Surrogate-model predictions

According to ML-HSE06, tin migration by the interstitial mechanism in ZrO2 (P42/nmc) (tetragonal, charge 0) has a rate-limiting migration barrier of 1.21 eV.
According to ML-predicted r2SCAN, diffusing Br interstitials with charge +3 in rutile GeO2 has a rate-limiting migration barrier of 1.38 eV.